Surrogate-model predictions

* chalcopyrite AgAlTe2(110) with a tetragonal PdHg(110) overlayer: ML-estimated r2SCAN+rVV10 (remark: this method failed a lab check: work of separation) work of separation 0.9 J/m2
* monoclinic Gd3BiO3(001) with a hcp Er(10-10) overlayer: ML-estimated r2SCAN+rVV10 (remark: this method failed a lab check: work of separation) work of separation 2.16 J/m2
* P63/mcm Zr5Si3(10-10) on I-42d CuInS2(110): ML-estimated r2SCAN+rVV10 (remark: this method failed a lab check: work of separation) work of separation 2.76 J/m2
* tetragonal ZnF2(100) with a cubic YPt3(100) overlayer: ML-estimated r2SCAN+rVV10 (remark: this method failed a lab check: work of separation) work of separation 1.4 J/m2
* α-Ta(110) with a tetragonal Pd4Se(100) overlayer: ML-estimated r2SCAN+rVV10 work of separation 5.06 J/m2
* C2/m BiSe2(10-1) on I4/mmm Ba2ZnN2(101): ML-estimated r2SCAN+rVV10 work of separation 1.32 J/m2
* α-ThSiO4(110) with an orthorhombic AlGaN2(010) [wurtzite (10-10)] overlayer: ML-estimated r2SCAN+rVV10 work of separation 1.18 J/m2
* tetragonal TaO2(100) with a cubic Pd3Sn(111) overlayer: ML-estimated r2SCAN+rVV10 work of separation 1.42 J/m2
* paraelectric BaAl2O4(0001) with an InSe(0001) (P63/mmc) overlayer: ML-estimated r2SCAN+rVV10 work of separation 0.28 J/m2
* monoclinic Pt3Si(110) with a hexagonal Zr(0001) overlayer: ML-estimated r2SCAN+rVV10 work of separation 5.07 J/m2
* tetragonal WSi2(110) with an α-Al(110) overlayer: ML-estimated r2SCAN+rVV10 work of separation 2.64 J/m2
* cubic Ge(110) with an orthorhombic SrZrO3(001) overlayer: ML-estimated r2SCAN+rVV10 work of separation 1.31 J/m2
* α-Pt2Si(100) with an orthorhombic RuB2(100) overlayer: ML-estimated r2SCAN+rVV10 work of separation 3.6 J/m2
* tetragonal FePt(101) with a tetragonal CoPt(001) overlayer: ML-estimated r2SCAN+rVV10 work of separation 4.43 J/m2
* tetragonal BaMoO4(101) with an orthorhombic Na2S5(011) overlayer: ML-estimated r2SCAN+rVV10 work of separation 0.39 J/m2
* Pbam Ti9Se2(010) on Fmmm Cs2P3(001): ML-estimated r2SCAN+rVV10 (remark: this method failed a lab check: work of separation) work of separation 0.36 J/m2
* tetragonal CoSn2(101) with a hexagonal YCu5(10-10) overlayer: ML-estimated r2SCAN+rVV10 work of separation 2.29 J/m2
* F-43m AlAs(111)B on R-3m Sr2NI(0001): ML-estimated r2SCAN+rVV10 work of separation 0.32 J/m2
* fcc Rh(111) with a hexagonal NbAu2(11-20) overlayer: ML-estimated r2SCAN+rVV10 work of separation 4.44 J/m2
* Cu3Au-type PaIr3(100) with a cubic SrHg(110) overlayer: ML-estimated r2SCAN+rVV10 work of separation 2.96 J/m2
* rhombohedral MoS2(0001) with a half-Heusler NbFeSb(110) overlayer: ML-estimated r2SCAN+rVV10 work of separation 0.75 J/m2
* trigonal ZrTe2(0001) with a β-W(111) overlayer: ML-estimated r2SCAN+rVV10 work of separation 2.23 J/m2
* TeO2(101)–Cr(110) interface: ML-estimated r2SCAN+rVV10 (remark: this method failed a lab check: a work of adhesion's change between two substrates) work of separation 3.49 J/m2
* I4/mmm Ba2SnO4(001) on Fd-3m Ge(111): ML-estimated r2SCAN+rVV10 work of separation 0.67 J/m2
* orthorhombic Al2TiO5(010) with a monoclinic TaTe2(20-1) overlayer: ML-estimated r2SCAN+rVV10 (remark: this method failed a lab check: work of separation) work of separation 0.36 J/m2
* orthorhombic AuSn4(010) with a L10 MnPt(101) overlayer: ML-estimated r2SCAN+rVV10 work of separation 1.88 J/m2
* cubic Mg2Ge(110) with a cubic CoSi(110) overlayer: ML-estimated r2SCAN+rVV10 (remark: this method failed a lab check: work of separation) work of separation 2.16 J/m2
* cubic KCl(100) with a hexagonal Cd(0001) overlayer: ML-estimated r2SCAN+rVV10 (remark: this method failed a lab check: work of separation) work of separation 0.29 J/m2
* Fm-3m ZrB12(100) on P21/c TaON(100): ML-estimated r2SCAN+rVV10 (remark: this method failed a lab check: work of separation) work of separation 2.31 J/m2
* I41md TaAs(103) on Pm-3m NiAl(110): ML-estimated r2SCAN+rVV10 work of separation 1.89 J/m2
* P63/mmc Dy(10-11) on Im-3m W(110): ML-estimated r2SCAN+rVV10 work of separation 3.58 J/m2
* spinel MgSc2S4(110) with an α-Li3N(10-10) overlayer: ML-estimated r2SCAN+rVV10 work of separation 1.4 J/m2